Estimates from a network trained on simulations for materials that may not exist

Within ML-r2SCAN+rVV10 shifted to the HSE06 gap, C12H10Br4 (P-1) is found to have a Δn (long-wavelength limit) of 0.30.
monoclinic Fe20V2ZrB6 (No. 5) was studied in ML-r2SCAN, where its ZPE equals 51.9 meV atom⁻¹.
Rb3Li2I5 (Cmcm) (at 300 K) was studied in ML-r2SCAN, where its median phonon lifetime (heat-carrying modes) equals 4.9 ps.
Within ML-r2SCAN+U, Y2ScCo6O12 (C2/c) (at 300 K) is found to have a heat-capacity-weighted anharmonic linewidth-to-frequency ratio in percent of 1.81.
Within ML-r2SCAN, tetragonal Al3Pt12V (No. 123) is found to have an E-modulus of 266 GPa.
cubic Co4CuNb (No. 216) was studied in ML-r2SCAN, where its product of resistivity and mean free path equals 11.5 ×10⁻¹⁶ Ω m².
Within ML-r2SCAN, CaFeOsAl (F-43m) is found to have a vibrational free energy F_vib at T = 298 K of -15 meV atom⁻¹.
Within ML-HSE06+SOC, the Ge0.28125Si0.71875/Ge0.875Si0.125 interface, coherently strained to (001)-oriented Si is found to have an estimated band gap Eg of Si0.71875Ge0.28125 of 0.91 eV.
cubic W4ZrMo (No. 216) was studied in ML-r2SCAN, where its imaginary dielectric function ε2 (interband only) at 3 eV equals 23.7.
Within ML-r2SCAN shifted to the HSE06 gap, monoclinic PtPdAg8ZrHfO12 (No. 15) is found to have an estimated absorption onset relative to the band gap of 0.302 eV.
Within ML-r2SCAN+rVV10, ZnSnBi2 (Cmcm) is found to have a cohesive energy of the solid of 2.38 eV/atom.
orthorhombic CaCsBr3 (No. 62) was studied in ML-r2SCAN+rVV10, where its vibrational free energy F_vib at T = 600 K equals -261 meV atom⁻¹.
orthorhombic Bi24CuSc4Li3 (No. 65) was studied in ML-r2SCAN, where its Debye-averaged speed of sound equals 1.31 km/s.
Within ML-r2SCAN, tetragonal In2NbCa6Na12F4 (No. 107) is found to have an imaginary dielectric function ε2 (interband only) at 2 eV of 8.1.
tetragonal Mn3Er2Si5 (No. 128) was studied in ML-r2SCAN, where its αs (opaque sample) equals 48.0 %.
Within ML-r2SCAN+rVV10, InS (P63/mmc) (at 300 K) is found to have a percentage share of four-phonon interactions in the scattering of heat-conducting phonons of 14.7.